Output of a DFT surrogate for real and hypothetical materials:

| Compound | Space group | System | Method | Remark | Result |
|---|---|---|---|---|---|
| LiCdPS4 | P1 | - | ML-r2SCAN+rVV10 | - | shear modulus of elasticity 13.9 GPa |
| CaScTaPt | F-43m | - | ML-r²SCAN | - | ΔH_f -0.32 eV per atom |
| Ti2CN4 | Pnma | H interstitial | ML-HSE06 | further charges may be stable | (0/-) level relative to the valence band maximum 2.18 eV |
| Sr2Ir4SnGe3 | P4mm | - | ML-r²SCAN | - | bulk modulus B 107 GPa |
| GaNbO2S2 | R3c | - | ML-HSE06 | - | estimated energy gap 2.71 eV |
| amorphous silicon aluminum lanthanum oxide (Si0.72Al0.21La0.07O1.86) | - | - | an ML model of a learned potential | - | mass density ρ_m 2.58 g/cm3 |
| SrNiAl4O8 | Imm2 | - | ML-r²SCAN | - | electronic dielectric constant 3.15 |
| K3Ca2PaO6 | C2/m | - | ML-HSE06 | - | estimated energy gap 5.41 eV |